At the ML-r2SCAN+D3 level, melt-quenched amorphous As11Ge34S32Se11Si12 (remark: a learned potential made the glass) shows a predicted band gap excluding tail states of 1.6 eV.